Machine-learning estimates, not calculations

{"compound": "TiAl(101)/LaGaO3(100)", "method": "ML-estimated r2SCAN+rVV10", "remark": "this method failed a lab check: a work of adhesion's change between two substrates", "ideal work of separation [J/m^2]": 2.4}
{"compound": "Li3As(0001) [P63/mmc] deposited on InP(111)B [F-43m]", "method": "ML-estimated r2SCAN+rVV10", "ideal work of separation [J/m^2]": 1}
{"compound": "P-3m1 SnS2(0001) on F-43m CdTe(110)", "method": "ML-estimated r2SCAN+rVV10", "ideal work of separation [J/m^2]": 0.2}
{"compound": "Pb(110) [Fm-3m] deposited on Dy2O3(110) [Ia-3]", "method": "ML-estimated r2SCAN+rVV10", "remark": "this method failed a lab check: work of separation", "ideal work of separation [J/m^2]": 0.8}
{"compound": "P-6m2 WN(10-10) on Pnma GdAlO3(001)", "method": "ML-estimated r2SCAN+rVV10", "remark": "this method failed a lab check: work of separation", "ideal work of separation [J/m^2]": 1.6}
{"compound": "Na(110) [Im-3m] deposited on Bi2GeO5(100) [Cmc21]", "method": "ML-estimated r2SCAN+rVV10", "remark": "this method failed a lab check: work of separation", "ideal work of separation [J/m^2]": 1.3}
{"compound": "Pd(110) [Fm-3m] deposited on V3B4(001) [Immm]", "method": "ML-estimated r2SCAN+rVV10", "ideal work of separation [J/m^2]": 4.6}
{"compound": "Mo2C(010) [Pbcn] deposited on MoP2(010) [Cmc21]", "method": "ML-estimated r2SCAN+rVV10", "ideal work of separation [J/m^2]": 3.1}
{"compound": "P4/mmm TiAl(110) on Pm-3m TmMg(110)", "method": "ML-estimated r2SCAN+rVV10", "ideal work of separation [J/m^2]": 2.4}
{"compound": "Si2N2O(010) [Cmc21] deposited on KNdTe2(10-14) [R-3m]", "method": "ML-estimated r2SCAN+rVV10", "ideal work of separation [J/m^2]": 1.5}
{"compound": "MnO2(100) [P42/mnm] deposited on PbSe(100) [Fm-3m]", "method": "ML-estimated r2SCAN+rVV10", "ideal work of separation [J/m^2]": 0.9}
{"compound": "Rh2P(100) [Fm-3m] deposited on Bi3Se4(0001) [R-3m]", "method": "ML-estimated r2SCAN+rVV10", "ideal work of separation [J/m^2]": 2.4}
{"compound": "ThRh3(110) [Pm-3m] deposited on CaSnO3(100) [Pnma]", "method": "ML-estimated r2SCAN+rVV10", "remark": "this method failed a lab check: work of separation", "ideal work of separation [J/m^2]": 2.8}
{"compound": "Fm-3m Pb(100) on Fm-3m Na2Te(110)", "method": "ML-estimated r2SCAN+rVV10", "remark": "this method failed a lab check: work of separation", "ideal work of separation [J/m^2]": 0.4}
{"compound": "VH2(111) [Fm-3m] deposited on TiGe2(111) [Fddd]", "method": "ML-estimated r2SCAN+rVV10", "ideal work of separation [J/m^2]": 1.8}
{"compound": "Pm-3m NdZn(100) on Cmcm SrSn(001)", "method": "ML-estimated r2SCAN+rVV10", "ideal work of separation [J/m^2]": 1.5}